Surrogate-model predictions for known or invented materials (not calculations).

ML-r2SCAN+rVV10 run on Pb(111) on AlF3(11−20) (rhombohedral trifluoride structure) (remark: this method failed a lab check) finished: interface separation energy = 0.20 J/m2
ML-r2SCAN+rVV10 run on TiAl(101)/Si-ended Mo3Si(110) (remark: this method failed a lab check) finished: interface separation energy = 3.68 J/m2
ML-r2SCAN+rVV10 run on Pt(111)/B-ended TaB2(0001) (remark: this method failed a lab check) finished: interface separation energy = 3.76 J/m2
ML-r2SCAN+rVV10 run on Cr(110) on TiSi-ended Ti5Si3(0001) (Mn5Si3 structure) (remark: this method failed a lab check) finished: interface separation energy = 3.74 J/m2
ML-r2SCAN+rVV10 run on Tl(0001)/WSi2(110) (remark: this method failed a lab check) finished: interface separation energy = 1.41 J/m2
ML-r2SCAN+rVV10 run on Os(0001)/MoC(10−10) (remark: this method failed a lab check) finished: interface separation energy = 5.48 J/m2
ML-r2SCAN+rVV10 run on NiAl(110) on Bi2O3(−101) (bismite structure) (remark: this method failed a lab check) finished: interface separation energy = 1.03 J/m2
ML-r2SCAN+rVV10 run on Cu3Au(111) on Ta3N5(110) (pseudobrookite structure) (remark: this method failed a lab check) finished: interface separation energy = 1.37 J/m2